Crystal  Symmetry  Method  Total solar absorptance of an opaque surface [%]
Ca2CoInAl intermetallic  P4/mmm  ML-DFT (r2SCAN)  45.5
Zr5Zn4Ru4 intermetallic  I4/m  ML-DFT (r2SCAN)  41.7
Y3ZnNi2Ge2 (yttrium zinc nickel germanide)  P2/m  ML-DFT (r2SCAN)  45.5
SrIn3Cu intermetallic  Cmcm  ML-DFT (r2SCAN)  36.2